Predictions of a model fitted to DFT for known or invented materials (not calculations).

Crystal, Space group, Functional, Cohesive energy per atom with spin-orbit coupling (SOC) [eV atom⁻¹]
MgAuAl4Si2, R-3m, ML-r2SCAN meta-GGA, 3.8
HfMnCu4Si2, P4/mmm, ML-r2SCAN meta-GGA, 4.5
SrCaGaSiSb2, R-3m, ML-r2SCAN meta-GGA, 3.4
BaBe3Br6Cl2, C2/m, ML-r²SCAN+rVV10, 3.6